Surrogate-model predictions

{"compound": "polar orthorhombic HfO2", "space_group": "Pca2_1", "system": "defect pair of a C-on-O substitution and a Nb-on-Hf substitution", "method": "surrogate hybrid DFT (HSE06)", "remark": "shallow levels aren't counted", "(7+/5+) transition level above the valence band [eV]": 1.95}